Estimates, from a fitted model

For each compound: ML-estimated bulk modulus [gigapascals]; ML-estimated volume per atom [Å³ per atom]; ML-estimated thermal conductivity λ [W/(m K)]; ML-estimated linear expansion coefficient [10⁻⁶/K]; ML-estimated characteristic Debye temperature [K]
GaRu<sub>3</sub> = 250, 13.9, 15.0, 9.5, 350
P<sub>0.97</sub>Ta<sub>0.03</sub>N<sub>2</sub> (Pa-3) = 110, 11.3, 27.2, 6.9, 690
PrFeGe = 78, 20, 3.30, 12.2, 270
LiMoO<sub>3</sub> = 120, 10.4, 12.7, 13.8, 540
Nd<sub>3</sub>Ta<sub>4</sub>Cr<sub>7</sub>S<sub>6</sub>O<sub>25</sub> = 110, 13.0, 2.28, 7.4, 420
La<sub>4</sub>LuNi<sub>2</sub>PO<sub>12</sub> = 150, 12.8, 2.27, 10.7, 410
YbCdPt4 = 180, 17.3, 17.2, 10.1, 230
NiCuGe (Fm-3m) = 140, 12.4, 36.1, 15.6, 340
YGe<sub>66</sub> = 69, 23, 10.5, 7.6, 340
MnPbSe<sub>3</sub> = 40, 24, 0.77, 12.8, 170
IrPt<sub>4</sub> (P6<sub>3</sub>/mmc) = 280, 14.9, 42.4, 8.4, 250
Tl<sub>1.9</sub>Cd<sub>0.1</sub>Mn<sub>2</sub>O<sub>7</sub> = 200, 11.2, 3.20, 8.4, 380
Ba<sub>2</sub>La(CuO<sub>2</sub>)<sub>4</sub> = 110, 13.8, 3.46, 15.0, 340
KCaZn<sub>2</sub>F<sub>7</sub> = 60, 13.6, 1.90, 14.4, 370
Zn<sub>2</sub>TeSe = 59, 25, 6.9, 8.2, 250
Rb0.83Cd0.0516Zn1.6684Se2 = 31, 26, 1.02, 20.7, 200
La<sub>0.03</sub>Ba<sub>0.776</sub>Sr<sub>0.194</sub>Ti<sub>0.08</sub>Sn<sub>0.92</sub>O<sub>3</sub> = 160, 13.9, 2.72, 9.4, 480
Li<sub>0.54</sub>Na<sub>0.46</sub>NiO<sub>2</sub> = 120, 9.6, 6.0, 12.9, 480
BaMo2O7 = 43, 15.2, 1.92, 14.0, 280
B<sub>2.4</sub>Mg<sub>3.6</sub>O = 100, 11.9, 31.4, 13.2, 720
Li<sub>4</sub>CrN<sub>2</sub>O<sub>10</sub> = 36, 10.8, 2.00, 28.0, 420
SrFeNiGeF10 = 64, 13.1, 1.19, 14.4, 350
S<sub>0.99</sub>Se<sub>0.01</sub>F<sub>4</sub> = 6.5, 15.5, 1.29, 39.2, 160
Mo0.9Ti0.1NbV = 220, 15.9, 32.6, 7.0, 350
Au<sub>0.6</sub>Pd<sub>0.4</sub>Te<sub>2</sub> = 50, 26, 1.39, 13.4, 180
Mn<sub>2</sub>Cr<sub>2</sub>GeTe<sub>6</sub> = 36, 25, 1.25, 12.1, 190
Al<sub>0.8</sub>Ni<sub>6.32</sub>W<sub>0.792</sub>B<sub>0.088</sub> = 210, 11.4, 21.3, 10.7, 410
Cu<sub>2</sub>CrAl = 120, 13.1, 39.8, 15.3, 360
Zn0.703Co0.037Fe0.18Mg0.08Al1.99O4 (Fd-3m) = 210, 9.5, 7.5, 6.6, 760
Ca<sub>0.4</sub>Gd<sub>0.6</sub> = 25, 38, 8.0, 18.7, 170
Si<sub>15</sub>Os<sub>3</sub>O<sub>14</sub> = 140, 13.6, 7.5, 5.0, 550
NaSc0.995Cr0.005GeO4 = 100, 12.6, 3.85, 9.8, 520